Predictions of a model fitted to DFT for known or invented materials (not simulated directly)

* Ba6Se5 in P63/m: ML-r²SCAN+rVV10 G-modulus 15.5 GPa
* Li2BeSn3AsP3 in P-1, temperature: 300: ML-r²SCAN average lattice thermal conductivity κL at 300 K without isotope scattering (Boltzmann transport equation, r2SCAN) 3.9 W/(m K)